Neural-network predictions:

[ML-r2SCAN] Y₅Zn₁₃Ni₄Sn₃ [I4₁/acd, #142]: absorption of a small sphere in water (700 to 1350 nm) = 4.92 μm²/μm³
[ML-r2SCAN] LaNiRuAs₂ [P4/nmm, #129]: absorption of a small sphere in water (700 to 1350 nm) = 6.29 μm²/μm³
[ML-r2SCAN+rVV10] Ag2HgSnSe4 [I-4]: absorption of a small sphere in water (700 to 1350 nm) = 2.96 μm²/μm³
[ML-r2SCAN] LaCuGaSi₂ [Imm2, #44]: absorption of a small sphere in water (700 to 1350 nm) = 4.48 μm²/μm³